Machine-learning estimates for materials that may not exist (not first-principles results)

ML-r2SCAN+rVV10 predicts that kagome CoSn (0001)/orthorhombic Bi2TeO6 (010) (remark: this method failed a lab check) has a work of separation per unit area of 2.52 J/m^2.
ML-r2SCAN with hybrid band edges gives a film of amorphous Zr0.2Hf0.8O2 on InSb (remark: a learned potential made the glass; this method failed a lab check) a band offset CBM(Hf0.8Zr0.2O2) − CBM(InSb) of 3.12 eV.
ML-r2SCAN+rVV10 gives fcc Au (111)/tetragonal Sr4As2O (101), fit 3 (remark: this method failed a lab check) a work of separation per unit area of 1.42 J/m^2.
ML-r2SCAN+U and HSE06 predicts that V4Cd3Ge2As2P4O30 (P-1) has an εs of 10.9.
ML-DFT-HSE06 gives a-Ga24Te19Se57 (at.%) (remark: a learned potential made the glass) a predicted electronic gap not counting tail states of 1.62 eV.
ML-DFT-r2SCAN gives Tl2GaAlTe4 (I-42m) a predicted band gap of 0.79 eV.
ML-DFT-r2SCAN predicts that ScSn2O3Br (P4/nmm) has an incompressibility of 41.2 GPa.
ML-HSE06 on a learned potential's paths gives migration of the Ca vacancy in calcium metavanadate (C2/m) (ion charge: 2, path: the easiest) an activation energy for migration of 1.12 eV.
ML-DFT-r2SCAN predicts that a (100)-oriented HoSF surface (P4/nmm) has a surface energy per unit area of 0.93 J/m^2.
ML-DFT-HSE06 gives As3MnS4 (C2/m) a predicted band gap of 0.07 eV.
an ML model of a learned potential gives a-Si7As4Te69Se20 (at.%) a mass density ρm of 5.16 g cm⁻³.
ML-DFT-HSE06 predicts that K26AlGe4Te3As13 (P21/m) has a predicted band gap of 1.41 eV.
ML-DFT-r2SCAN predicts that aluminum dissolved at low concentration in fcc copper has an enthalpy of dissolution of the solute from its elemental form of -0.76 eV.
ML-r2SCAN+rVV10 predicts that cubic Cu3TaSe4 (100)/cubic Si (110), fit 4 (remark: this method failed a lab check) has a work of separation per unit area of 0.77 J/m^2.
ML-DFT-r2SCAN predicts that the interchange of one Zr atom and one B atom in Zr3NiB3 (Cmcm) (charge: 0) has an energy required to interchange two atoms on nearby lattice sites of 4.66 eV.
ML-DFT-r2SCAN predicts that Nb2ZnN (P63/mmc) (remark: without LO-TO splitting) has a highest-frequency Γ mode without LO–TO splitting of 603 cm^-1.